Within ML-HSE06 + spin-orbit coupling, the InAs0.625P0.375/InP interface on a (001) InAs substrate (remark: this method failed a lab check) is found to have an electron barrier from the first layer into the second of 0.29 eV. the Si0.53125Ge0.46875/Si0.21875Ge0.78125 interface on a (001) GaAs substrate was studied in ML-HSE06 + spin-orbit coupling (remark: this method failed a lab check), where its electron barrier from the first layer into the second equals 0.31 eV.